Estimates for ideal, clean interfaces

cubic Mo3Ge (111) deposited on rhombohedral RbSmO2 (0001) by ML-r²SCAN+rVV10 (remark: this method failed a lab check: work of separation) → work of separation 0.6 J m-2
tetragonal HfH2 (101) deposited on hexagonal Zr2InN (0001) by ML-r²SCAN+rVV10 → work of separation 3.5 J m-2